Rough figures, taken from calculations and perturbed at random

We ran approximate hybrid DFT (HSE06) on Cl on C's site next to interstitial N in 4H-SiC (P63mc) (remark: N_i can rearrange into a lower defect) and found that its association energy for Fermi level at the conduction band minimum (> 0 is attractive) is 2.09 eV.